{"formula": "Re(0001) on a ReB2(10−10) substrate", "xc": "ML-r2SCAN+rVV10", "remark": "this method failed a lab check", "work of adhesion (at most twice the metal's surface energy) [J/m²]": 5}
{"formula": "orthorhombic OsV2Se2", "sg": "Ibam", "xc": "ML-DFT (r2SCAN)", "resistivity times mean free path [×10⁻¹⁶ Ω m²]": 64}
{"formula": "orthorhombic KFr2H3", "sg": "Immm", "xc": "ML-r2SCAN+SOC", "valence spin splitting coefficient α [eV Å]": 0.000}
{"formula": "monoclinic Cu2Co8FeTi2Pa8", "sg": "C2/m", "xc": "ML-DFT (r2SCAN)", "interband ε2 (2 eV)": 30}
{"formula": "trigonal Pd2In4Mg7La4", "sg": "P-3m1", "xc": "ML-DFT (r2SCAN)", "reflectance (650 nm) [%]": 60}
{"formula": "rhombohedral Mg3LaP3", "sg": "R-3", "case": "V_P, in the growth limit that most favours this defect", "xc": "ML-r2SCAN+rVV10 with HSE06 band edges", "remark": "further charges may be stable", "formation energy with Fermi level at valence band top (charge -1) [eV]": 3.9}
{"formula": "tetragonal Ag2SrSGe", "sg": "I4mm", "xc": "ML-DFT (r2SCAN)", "reflectance (dip in reflectance) [%]": 29}
{"formula": "orthorhombic Ga10Fe7Ta3", "sg": "Pccn", "xc": "ML-DFT (r2SCAN)", "magnetisation [T]": 0.00}
{"formula": "monoclinic CdTm2O4", "sg": "C2/m", "xc": "ML-DFT (r2SCAN)", "electronic polarisability [Å³ per formula unit]": 12}
{"formula": "monoclinic TiCdAg2S4", "sg": "Pc", "xc": "ML-r2SCAN+rVV10", "cohesive energy [eV/atom]": 3.9}
{"formula": "monoclinic Be2PO3N", "sg": "P21/m", "xc": "ML-DFT (r2SCAN)", "total infrared intensity [km/mol]": 6805}
{"formula": "hexagonal Mo2O3S", "sg": "P-6m2", "xc": "ML-r2SCAN+rVV10", "vibrational free energy (100 K) [meV/atom]": 72}
{"formula": "monoclinic Fe4SnB", "sg": "P2/m", "xc": "ML-DFT (r2SCAN)", "permittivity at 633 nm (ε2)": 20}
{"formula": "orthorhombic RuLa2C4", "sg": "Ibam", "xc": "ML-DFT (r2SCAN)", "universal anisotropy index": 2.6}
{"formula": "orthorhombic ZnRu3Sc3", "sg": "Cmcm", "xc": "ML-DFT (r2SCAN)", "reflectance (633 nm) [%]": 58}
{"formula": "cubic IrMn3As", "sg": "Pm-3m", "xc": "ML-DFT (r2SCAN)", "mean sound speed [km/s]": 2.6}